These calculated values have been blurred a little, so none is exact

β-Ga2O3, one C atom in place of a host O atom in the first coordination shell of the Ge-on-Ga substitution by approximate HSE06 => complex binding energy, C_O(-2) + Ge_Ga(+1) → C_O–Ge_Ga(-1) 1.2 eV